Estimates, from a fitted model

For each compound: ML-estimated heat of formation [eV/atom]; ML-estimated Debye temperature [K]; ML-estimated melting temperature T_m [K]
Mo2IrH4O10: -1.40, 296, 750
DyBr$_3$O$_9$: -0.66, 256, 673
GaTa: -0.29, 326, 1844
MoNi$_3$Pr$_4$O$_{12}$: -2.70, 435, 1871
Mn$_{0.81}$Zn$_{0.19}$O (#225): -1.97, 494, 1823
CeS$_2$O$_6$: -2.24, 291, 891
W$_3$CrF$_{21}$: -2.70, 220, 500
NaN$_{0.99}$S$_{0.01}$O$_3$: -0.97, 328, 580